Estimated by a model fitted to DFT

compound, functional, remark, result
trigonal lanthanum oxide (0001)/strontium metaantimonate (10-11), ML-estimated r2SCAN+rVV10, -, work of separation per unit area 1.5 J m-2
SrHg(100)/copper zinc germanium selenide (001), ML-estimated r2SCAN+rVV10, this method failed a lab check: work of separation, work of separation per unit area 2.3 J m-2
SmRh(110)/LaOS(201), ML-estimated r2SCAN+rVV10, this method failed a lab check: work of separation, work of separation per unit area 2.1 J m-2
bismuth iridate (100)/barium hexafluorosilicate (10-10), ML-estimated r2SCAN+rVV10, this method failed a lab check: work of separation, work of separation per unit area 0.4 J m-2
Nb3Te(110)/rubidium sulfide (110), ML-estimated r2SCAN+rVV10, this method failed a lab check: work of separation, work of separation per unit area 1.3 J m-2
disilicon dinitride oxide (010) covered by cerium(111), ML-estimated r2SCAN+rVV10, this method failed its lab check, interface separation energy 2.7 J m-2
Al(001) on HfO2(110) (polar orthorhombic hafnia structure), ML-estimated r2SCAN+rVV10, this method failed a lab check: a work of adhesion's change between two substrates, interface separation energy 1.6 J m-2
molybdenum dioxide (−101) covered by calcium(111), ML-estimated r2SCAN+rVV10, "this method has passed no lab check, and failed one on pairs that react", interface separation energy 3 J m-2
titanium(0001)/PdCu3(100), ML-estimated r2SCAN+rVV10, -, work of separation per unit area 4.7 J m-2
CoSn(10-10)/titanium silicon carbide (0001), ML-estimated r2SCAN+rVV10, -, work of separation per unit area 4.3 J m-2
MnPd(101)/iron disulfide (100), ML-estimated r2SCAN+rVV10, this method failed a lab check: work of separation, work of separation per unit area 1.9 J m-2
Pm-3n Nb3Te(100) on P2/c GdTaO4(001), ML-estimated r2SCAN+rVV10, this method failed a lab check: work of separation, work of separation per unit area 1.7 J m-2
silver(110)/lanthanum oxyfluoride (101), ML-estimated r2SCAN+rVV10, this method failed a lab check: work of separation, work of separation per unit area 0.7 J m-2
hexagonal cadmium selenide (10-10)/SrMg2Bi2(10-11), ML-estimated r2SCAN+rVV10, -, work of separation per unit area 0.5 J m-2
RbLaS2(0001)/rhombohedral gallium oxide (0001), ML-estimated r2SCAN+rVV10, -, work of separation per unit area 0.5 J m-2
zirconium silicate (100) covered by hafnium(0001), ML-estimated r2SCAN+rVV10, this method failed a lab check: a work of adhesion's change between two substrates, interface separation energy 1.8 J m-2
C49-structured titanium disilicide (111) covered by platinum(111), ML-estimated r2SCAN+rVV10, "this method has passed no lab check, and failed one on pairs that react", interface separation energy 4.2 J m-2
titanium disilicide (021) (Cmcm)/aluminum phosphide (110), ML-estimated r2SCAN+rVV10, this method failed a lab check: work of separation, work of separation per unit area 1.4 J m-2
Pbam Ru5Si3(100) on R-3m NaHoS2(10-14), ML-estimated r2SCAN+rVV10, this method failed a lab check: work of separation, work of separation per unit area 1.5 J m-2
TaNi2(001)/Cu3Sn(001), ML-estimated r2SCAN+rVV10, -, work of separation per unit area 3.2 J m-2
P4/mbm RbAlF4(001) on P4/mmm K2PtCl4(001), ML-estimated r2SCAN+rVV10, -, work of separation per unit area 0.6 J m-2
Ir2Si(001)/yttrium diboride (11-20), ML-estimated r2SCAN+rVV10, -, work of separation per unit area 4.1 J m-2
diplatinum silicide (100)/ThRh3(100), ML-estimated r2SCAN+rVV10, -, work of separation per unit area 3.9 J m-2
tantalum nitride (10-10) (P-6m2)/CaIn2P2(0001), ML-estimated r2SCAN+rVV10, this method failed a lab check: work of separation, work of separation per unit area 1.4 J m-2
diiron boride (211)/ErMg(100), ML-estimated r2SCAN+rVV10, -, work of separation per unit area 3.3 J m-2
copper(110)/lanthanum monoselenide (100), ML-estimated r2SCAN+rVV10, -, work of separation per unit area 1.6 J m-2
lithium chloride (001) covered by aluminum(111), ML-estimated r2SCAN+rVV10, this method failed a lab check: a work of adhesion's change between two substrates, interface separation energy 0.2 J m-2
Ta5B6(010)/iridium(100), ML-estimated r2SCAN+rVV10, -, work of separation per unit area 6.4 J m-2
titanium cobalt antimonide (100)/monoclinic alumina(100), ML-estimated r2SCAN+rVV10, -, work of separation per unit area 0.8 J m-2
TbHg(110)/barium carbonate (001), ML-estimated r2SCAN+rVV10, this method failed a lab check: work of separation, work of separation per unit area 1 J m-2
YGe(111)/aluminum(111), ML-estimated r2SCAN+rVV10, -, work of separation per unit area 1.6 J m-2
SrTl(110)/tetragonal barium titanate (100), ML-estimated r2SCAN+rVV10, this method failed a lab check: work of separation, work of separation per unit area 1.7 J m-2